Approximate values from a learned model for materials that may not exist (not calculations).

compound  method  work of adhesion W_adh for rigid separation [J/m^2]
ZrNCl monolayer contacted by Cd(0001)  ML-r²SCAN+rVV10  0.36
TiS3 monolayer contacted by Pd(111)  ML-r²SCAN+rVV10  1.71
MoSi2N4 monolayer contacted by RuO2(110)  ML-r²SCAN+rVV10  0.39
monolayer GeSe on In(001)  ML-r²SCAN+rVV10  0.51